Q: What does ML-r2SCAN+rVV10 give for the (012) surface of FeS6F2 in P-1 (from the bulk band edges)?
A: The ionisation energy is 5.1 eV.